RuAl2(001)/AlInP2(100) [zincblende (110)] stack by ML-r2SCAN+rVV10 with HSE06 band edges → VBO (film relative to the substrate) 1.41 eV
BeBaGe2P4 [I-4, No. 82], (100) surface by ML-RPBE → RPBE adsorption energy of O -1.12 eV
β-Al1.5Ga0.5O3/β-AlGaO3 on β-Ga2O3(−201) by an ML model of a dielectric-dependent hybrid + spin-orbit coupling (remark: this method failed a lab check) → CBO (second layer relative to the first layer) -0.38 eV
LiAlCr4S8 [F-43m, No. 216] by ML-r2SCAN → average electron effective mass 0.63 mₑ
Mn9Fe3Pd5Rh [Pbam] by ML-r2SCAN → formation energy per atom -0.28 eV atom⁻¹
PtGe on c-BN(110) by ML-r2SCAN → interfacial energy σ 3.85 J/m²
amorphous SiO2/HfO2 interface modified by an oxide layer of 75 at.% Y and 25 at.% Ra on a cation basis by ML-r2SCAN (remark: a learned potential made the glass; this method failed a lab check; the HfO2 is largely crystalline) → gate threshold voltage shift -0.636 V
La6AgSn [I4/mmm], (101) surface by ML-LDA → surface energy γ 0.95 J/m²
Rb3AsO4 [P63, No. 173] by ML-r2SCAN (remark: without LO-TO splitting) → highest phonon wavenumber at q = 0 (without LO–TO splitting) 822 cm⁻¹
In(001)/HfSe2 monolayer contact by ML-r2SCAN+rVV10 with HSE06 band edges (remark: this method failed a lab check) → Φ_Bn 0.21 eV
LiCuTe [P4/nmm, No. 129] by ML-r2SCAN+rVV10 → shear modulus of elasticity 21.0 GPa
Ce5N8 [P63/mmc, No. 194], (10-13) surface by ML-r2SCAN → surface energy γ 1.10 J/m²
Zr [I4/mmm, No. 139], dilute Ge impurity by ML-r2SCAN → enthalpy of dissolution of the solute from its elemental form -1.16 eV
C5H4N4O [Ibam] by ML-r2SCAN+rVV10 → m_h 5.3 mₑ
Hf3Rh–ZrO2 interface by ML-r2SCAN (remark: a learned potential made the glass) → W_sep (unrelaxed) 4.22 J/m²
La0.5Bi0.5ScO3/LaScO3 heterojunction, pseudomorphic on KNbO3(001) by an ML model of a dielectric-dependent hybrid + spin-orbit coupling (remark: this method failed a lab check) → VBO (first layer relative to the second layer) 0.84 eV